# Approximate values from a learned model for known or invented materials (not first-principles results)

Within ML-DD-RSH-CAM, a vacancy on the carbon sublattice in triclinic La5C2Br9 [P-1] (remark: further charges may be stable) is found to have a (-/0) thermodynamic transition level above the valence band edge of 1.9 eV.